Estimates, from a fitted model

For each compound: ML-estimated bulk modulus K [GPa]; ML-estimated Debye θ [K]
Tm2ZnSi2: 98, 370
Ba₀.₀₅Pb₀.₉₅S₂: 47.4, 190
V₄Co₂Se: 163, 390
Sm₁.₉₅Bi₀.₀₅Ir₂O₇: 199, 390
EuCo₀.₆₆Ni₁.₃₄As₂: 59, 220
PdAu₂Br₂O₄: 47.3, 190
tetragonal NaNiP (P4/nmm): 58, 350
ZrFe₂O₅: 181, 550
Ce₀.₉₅Sb₀.₀₅Co₁.₈₃P₂: 138, 440
Ba₂TaReO₆: 184, 400
Zn₃BiF₉: 77, 330
MnH₂Br₂O: 19.3, 200
VO2Cl: 27.1, 300
Eu0.78Ba0.22O: 96, 320
Zr₀.₉₆Ce₀.₀₄O₂: 171, 560
AlNiGa: 126, 410